Surrogate-model predictions

A pair made of a Ga self-interstitial and an interstitial Co atom in GaN was studied in ML-hybrid DFT (HSE06) (remark: shallow levels aren't counted), where its (4+/5+) charge transition level above the VBM equals 0.51 eV.

Within ML-hybrid DFT (HSE06), a pair made of an interstitial N atom and an In-on-Hf substitution in monoclinic HfO2 [P2_1/c, no. 14] is found to have a pairing energy (In_Hf^0 + N_i^3+ → (In_Hf-N_i)^3+, positive means attraction) of 0.9 eV.

A pair made of a B-on-In substitution and a B-on-In substitution in InP was studied in ML-predicted hybrid DFT (HSE06), where its pairing energy (neutral defects, positive means attraction) equals -0.24 eV.

Within ML-estimated hybrid DFT (HSE06), a pair made of an interstitial Cu atom and an As-on-Si substitution in alpha-quartz SiO2 (remark: shallow levels aren't counted) is found to have a (2+/3+) charge transition level above the VBM of 0.39 eV.

A pair made of a C-on-S substitution and a Be-on-Mo substitution in 2H-MoS2 was studied in ML-estimated hybrid DFT (HSE06) (remark: shallow levels aren't counted), where its (-/0) charge transition level above the VBM equals 0.72 eV.

B migration by the interstitial mechanism in GeO2 [P3121] (α-quartz, charge -1) was studied in estimated DFT (r2SCAN), where its migration barrier equals 2.05 eV.

A pair made of an interstitial Li atom and a Si-on-Ga substitution in beta-Ga2O3 [C2/m, no. 12] was studied in ML-predicted hybrid DFT (HSE06), where its pairing energy (Si_Ga^+ + Li_i^+ → (Si_Ga-Li_i)^2+, positive means attraction) equals -0.36 eV.

Within estimated hybrid DFT (HSE06), a pair made of a substitutional Ti atom and a substitutional Mg atom in diamond (C) is found to have a pairing energy (Mg_C^0 + Ti_C^0 → (Mg_C-Ti_C)^0, positive means attraction) of 4.54 eV.

Within estimated hybrid DFT (HSE06), a pair made of a N-on-S substitution and a Ge-on-W substitution in 2H-WS2 [P6_3/mmc, no. 194] is found to have a pairing energy (Ge_W^- + N_S^- → (Ge_W-N_S)^2-, positive means attraction) of -0.43 eV.

Within estimated DFT (r2SCAN), S migration by the interstitial mechanism in Si3N4 [P63/m] (β-phase, charge +2) is found to have a migration barrier of 0.61 eV.

Within estimated hybrid DFT (HSE06), a pair made of an interstitial Na atom and a F-on-O substitution in MgO is found to have a pairing energy (neutral defects, positive means attraction) of 0.36 eV.

A pair made of an O self-interstitial and a Se-on-O substitution in α-Al2O3 [R-3c, no. 167] was studied in ML-predicted hybrid DFT (HSE06) (remark: shallow levels aren't counted), where its (2-/0) charge transition level above the VBM equals 4.39 eV.

Within surrogate hybrid DFT (HSE06), a pair made of an interstitial K atom and an interstitial Co atom in monoclinic ZrO2 [P2_1/c, no. 14] (remark: shallow levels aren't counted) is found to have a (+/2+) charge transition level below the CBM of 1.4 eV.

Ca on Sn's site next to Zr on Sn's site in rutile SnO2 [P42/mnm] was studied in estimated hybrid DFT (HSE06), where its pairing energy (Ca_Sn^0 + Zr_Sn^0 → (Ca_Sn-Zr_Sn)^0, positive means attraction) equals 0.56 eV.

Within ML-predicted hybrid DFT (HSE06), a pair made of a substitutional P atom and a substitutional Ag atom in Si is found to have a pairing energy (neutral defects, positive means attraction) of 1.51 eV.

A pair made of an interstitial Cr atom and a Ga-on-Ti substitution in rutile TiO2 [P4_2/mnm, no. 136] was studied in surrogate hybrid DFT (HSE06), where its pairing energy (Ga_Ti^- + Cr_i^+ → (Ga_Ti-Cr_i)^0, positive means attraction) equals 0.31 eV.

F on C's site next to Sn on Si's site in 4H-SiC [P63mc] was studied in surrogate hybrid DFT (HSE06) (remark: shallow levels aren't counted), where its (0/+) charge transition level above the VBM equals 2.7 eV.

Within estimated hybrid DFT (HSE06), Si on Al's site next to interstitial C in wurtzite AlN [P63mc] is found to have a pairing energy (p-type limit, E_F = E_v, positive means attraction) of -2.39 eV.

A pair made of an interstitial Cr atom and a Ba-on-B substitution in BN [F-43m, no. 216] was studied in surrogate hybrid DFT (HSE06), where its pairing energy (E_F = E_v + E_g/2, positive means attraction) equals 2.36 eV.

A pair made of a Si-on-F substitution and a Si-on-Ca substitution in CaF2 [Fm-3m, no. 225] was studied in ML-estimated hybrid DFT (HSE06), where its pairing energy (Si_Ca^2+ + Si_F^5+ → (Si_Ca-Si_F)^7+, positive means attraction) equals -0.32 eV.

Within ML-DFT (r2SCAN), B migration by the interstitial mechanism in ZnO [P63mc] (wurtzite, charge -1) is found to have a migration barrier of 1.34 eV.

As migration by the interstitial mechanism in Sc2O3 [Ia-3] (bixbyite, charge +1) was studied in estimated DFT (r2SCAN), where its migration barrier equals 1.28 eV.

V_In-mediated Li_In diffusion in bixbyite In2O3 (-5 charge state) was studied in estimated hybrid DFT (HSE06), where its migration barrier equals 1.52 eV.

Within surrogate hybrid DFT (HSE06), Sn on Ge's site next to a vacancy of Ge in zinc-blende SiGe [F-43m] (an ordered alloy) (remark: shallow levels aren't counted) is found to have a (2-/-) charge transition level above the VBM of 0.72 eV.

A pair made of a Te-on-As substitution and a K-on-Ga substitution in GaAs was studied in ML-hybrid DFT (HSE06) (remark: shallow levels aren't counted), where its (0/+) charge transition level above the VBM equals 0.22 eV.

A pair made of a K-on-Hf substitution and a Be-on-Zr substitution in HfZrO4 [Pc, no. 7] (an ordered alloy) was studied in estimated hybrid DFT (HSE06), where its pairing energy (Be_Zr^0 + K_Hf^- → (Be_Zr-K_Hf)^-, positive means attraction) equals 2.4 eV.